Machine-learning estimates, not calculations

compound, functional, remark, result
Zr3AlN(001) grown on SrSb2O6(10-11), ML-r2SCAN+rVV10, this method failed a lab check: work of separation, interface separation energy 3.3 J/m²
K(110) on Ta2C(0001) (anti-CdI2 structure), ML-r2SCAN+rVV10, "this method has passed no lab check, and failed one on pairs that react", work of interfacial separation per unit area 1 J/m²
ZrRu(100) grown on SiC2N4(100), ML-r2SCAN+rVV10, this method failed a lab check: work of separation, interface separation energy 2.5 J/m²
Cu(001) on Ta-ended Ta2AlC(0001) (211 MAX structure), ML-r2SCAN+rVV10, "this method has passed no lab check, and failed one on pairs that react", work of interfacial separation per unit area 4.6 J/m²